Please note that all values here are machine-learned estimates of the indicated method's results, not actual calculations or measurements. Some random noise has been added.

For the interfacial work of separation (both surfaces relaxed, impurity retained by the one that binds it more strongly) of ZrO2(-111) (baddeleyite type) covered first with 0.20 ML of silicon and then with Ag(001) (remark: this method failed a lab check: a work of adhesion's change between two substrates), ML-estimated r2SCAN+rVV10 yields about 0.9 J/m².
Entry for the Sn(100)/TaN(001) (rock salt type) interface with hydrogen at 1.20 monolayer coverage (remark: not checked against measurements): ML-estimated r²SCAN work of separation = about 0.51 J/m².
For the interface between Pd(001) and rock salt-structured CaO(001) containing titanium at 0.25 monolayer coverage (remark: not checked against measurements), the relaxed separation work expected from ML-estimated r²SCAN is 1.3 J/m².
For the relaxed separation energy per unit area of an interface holding 3.2e14 boron atoms per square centimetre between Bi(0001) and molybdenum disilicide-structured MoSi2(110) (remark: this method has passed no lab check, and failed one on pairs that react), ML-estimated r2SCAN+rVV10 yields 1.08 J/m².
In the ML-estimated r2SCAN+rVV10 description of Pt(001) on rutile-structured RuO2(100) with 1.3e15 chlorine atoms per square centimetre between them (remark: this method has passed no lab check, and failed one on pairs that react), the work of adhesion (energy per area to part the interface into relaxed surfaces, leaving the impurity where the energy is lower) is 1.4 J/m².
With ML-estimated r²SCAN, the relaxed work of separation for TiAl(101) in contact with HfO2(-111) (baddeleyite type) across an interface containing 6.1 atoms/nm² of sulfur (remark: not checked against measurements) is about 0.5 J/m².
For Sr(001) in contact with rock salt-structured ZrC(001) across an interface containing a sheet density of 4.9e14 fluorine atoms per cm² (remark: this method has passed no lab check, and failed one on pairs that react), ML-estimated r2SCAN+rVV10 gives the work of separation after relaxation as 1.18 J/m².
As for TiN(001) in contact with Al-terminated 211 MAX-structured Ti2AlC(0001) across an interface containing 12.4 atoms/nm² of oxygen (remark: this method has passed no lab check, and failed one on pairs that react), the interfacial work of separation with ML-estimated r2SCAN+rVV10 comes out at 0.7 J/m².
For the Ag(001)/delafossite-structured PtCoO2(01-12) interface with 10.4 atoms/nm² of aluminum (remark: not checked against measurements), the relaxed separation work at the ML-estimated r²SCAN level of theory is 1.9 J/m².
The relaxed film-substrate work of separation obtained with ML-estimated r2SCAN+rVV10 for the Cu(111)/B-terminated aluminium diboride-structured ZrB2(0001) interface after the addition of 11.5 chromium atoms per square nanometre (remark: this method has passed no lab check, and failed one on pairs that react) is 4.2 J/m².
The short answer is that the ML-estimated r²SCAN relaxed separation work for Pd(001) on tugarinovite-structured MoO2(100) with oxygen at an areal density of 3.7 nm^-2 where the two meet (remark: not checked against measurements) is 0.9 J/m².
According to ML-estimated r²SCAN, the impurity-modified work of separation for a layer of Rh(001) on a substrate of zircon-structured ZrSiO4(101) with nitrogen at a dose of 7.6e14 cm^-2 sandwiched between them (remark: not checked against measurements) equals 0.6 J/m².
The ML-estimated r2SCAN+rVV10 data give the relaxed work of separation (cost per unit area of detaching the film, with the impurity on the more favourable face) for NiAl(110) bonded to Al-terminated 211 MAX-structured Ti2AlC(0001) with 1.1e15 hydrogen atoms per square centimetre in between (remark: this method has passed no lab check, and failed one on pairs that react) as 1.4 J/m².
For the Na(110)/Al2O3(0001) (corundum type) interface after the addition of hydrogen at a dose of 1.0e15 cm^-2 (remark: not checked against measurements), the ML-estimated r²SCAN film-substrate work of separation (including relaxation, with the impurity remaining on the surface where it is more stable) is about 1.64 J/m².
For the separation energy per unit area (after relaxation, impurity kept on the side that minimizes the energy) of the Sr(001)/BaO-terminated cubic perovskite-structured BaZrO3(001) interface with 10.3 carbon atoms per square nanometre (remark: this method failed a lab check: a work of adhesion's change between two substrates), ML-estimated r2SCAN+rVV10 yields 0.8 J/m².
This section concerns a film of In(101) on B-terminated aluminium diboride-structured TaB2(0001) with 1.1e15 hydrogen atoms per square centimetre at the interface (remark: not checked against measurements), whose film-substrate work of separation (including relaxation, with the impurity remaining on the surface where it is more stable) in ML-estimated r²SCAN is 0.3 J/m².
The value we adopt for the ML-estimated r2SCAN+rVV10 interfacial work of separation of Ag(001)/Al-terminated 211 MAX-structured Ti2AlC(0001) with sulfur at 3/4 monolayer coverage between film and substrate (remark: this method has passed no lab check, and failed one on pairs that react) is 1.0 J/m².
